ML estimates for known or invented materials

1. BaMnSe<sub>2</sub> in P4/nmm, tetragonal: ML-r2SCAN+rVV10 m<sub>h</sub> 1.2 m_0
2. Cs<sub>3</sub>Ca<sub>2</sub>Br<sub>3</sub>I<sub>4</sub> in Immm, orthorhombic: ML-r2SCAN+rVV10 m<sub>h</sub> 2.9 m_0
3. ordered Ca<sub>2</sub>NbAl<sub>0.5</sub>Ga<sub>0.5</sub>O<sub>6</sub> in P-3m1, trigonal: ML-r2SCAN+U m<sub>h</sub> 2.4 m_0
4. Sr<sub>5</sub>Mn<sub>2</sub>N<sub>6</sub> in P2<sub>1</sub>, monoclinic: ML-r2SCAN m<sub>h</sub> 7 m_0